Values estimated by a neural network for materials that may not exist.

We ran ML-r2SCAN on the (111) surface of V6RuRh (space group Pm-3) and found that its surface formation energy is 3.2 J m-2.
We ran ML-r2SCAN on non-crystalline Hf0.36Mg0.32B0.27La0.05O0.857N0.442 (remark: a learned potential made the glass) and found that its dielectric constant κ (static) is 15.
We ran ML-r2SCAN on ReO3 on SiGe(001) and found that its specific interfacial energy is -2.2 J m-2.
When a-Fe78Ta12B10 (at.%) is calculated with ML-r2SCAN (remark: a learned potential made the glass), the ΔEf is 0.1 eV per atom.
We ran ML-r2SCAN on monoclinic Ti4As2SeS (space group P2/m, no. 10) and found that its G is 70 GPa.
When a MgIr2/AlN(000-1) Schottky contact is calculated with ML-r2SCAN, the specific interfacial energy is 1.8 J m-2.
When bilayer VI2 is calculated with ML-r2SCAN+rVV10 (remark: this method failed a lab check), the separation energy per unit area is 0.21 J m-2.
When trigonal PbTb6Te8 (space group P-3, no. 147) is calculated with ML-r2SCAN+rVV10, the G is 28 GPa.
We ran ML-r2SCAN+rVV10 on the YF3(001)–Ag(111) interface (remark: this method failed a lab check) and found that its interface separation energy is 0.5 J m-2.
We ran ML-r2SCAN+rVV10 with HSE06 band edges on I4/mmm Y2BiO2(101) on Fm-3m NaBr(100) (remark: this method failed a lab check) and found that its Schottky barrier height for electrons is 1.2 eV.
We ran ML-r2SCAN on a-Fe81Cr9B10 (at.%) (remark: a learned potential made the glass) and found that its dens. is 7.4 g cm⁻³.
When the (1 1 0) face of cubic PdRhIrIn (space group F-43m, no. 216) is calculated with ML-r2SCAN, the E_vac − EF is 4.8 eV.